{"compound": "a-As-Ge-Se-Si (30 at.% Ge, 23 at.% Se and 6 at.% Si, balance As)", "method": "ML-HSE06", "remark": "a learned potential made the glass", "estimated E_g excluding tail states [eV]": 1.7}